Ca4Al4Si3GeN12 (space group P-3)
functional: ML-DFT-HSE06
electronic permittivity: 4.40

LaO(VO3) (space group Pcca)
functional: ML-DFT-HSE06
electronic permittivity: 3.96

NaH15C11N8O5 (space group P4mm)
functional: ML-DFT-HSE06
electronic permittivity: 2.47

Gd2NbO5 (space group Pmmn)
functional: ML-DFT-HSE06
electronic permittivity: 4.56

V4O7 (space group P-1)
functional: ML-DFT-HSE06
electronic permittivity: 7.09

MoSeO (space group P63mc)
functional: ML-r2SCAN and r2SCAN+rVV10
electronic permittivity: 11.1

K2HgCd2Te4 (space group C2/c)
functional: ML-DFT-r2SCAN
electronic permittivity by r2SCAN: 6.41

Zn2GeSiP4 (space group I-4)
functional: ML-DFT-r2SCAN
electronic permittivity: 10.0

C9H16BNS (space group Cc)
functional: ML-DFT-HSE06
electronic permittivity: 2.67

BaGeO2S (space group P-31m)
functional: ML-DFT-HSE06
electronic permittivity: 3.43

SrCdHf2O6 (space group Cmcm)
functional: ML-DFT-r2SCAN
electronic permittivity: 4.36

BaNa2Ti2O7 (space group P1)
functional: ML-DFT-r2SCAN
electronic permittivity by r2SCAN: 3.72

Hf6Ti5Pb9O40 (space group P2/c)
functional: ML-r2SCAN+U and HSE06
electronic permittivity: 5.27

NaMg2AlS4 (space group I-4)
functional: ML-DFT-r2SCAN
electronic permittivity by r2SCAN: 3.73

FrTaCl6 (space group C2/c)
functional: ML-r2SCAN+rVV10 and HSE06
electronic permittivity: 3.30

BaBPO5 (space group P3121)
functional: ML-DFT-HSE06
electronic permittivity: 2.68